Formula & Space group & System & Functional & Remark & (0/-) charge transition level above the VBM [eV] \\
\hline
ordered AlAgSe$_{1.75}$S$_{0.25}$ & P-1 & I incorporated on the Se sublattice (I$_{Se}$) & ML-r2SCAN with HSE06 band edges & further charges may be stable & 2.13 \\